Predictions of a model fitted to DFT for real and hypothetical materials (not simulated directly):

amorphous Sb oxynitride with 23% N by an ML model of a learned potential -> mass per unit volume 5.05 g/cc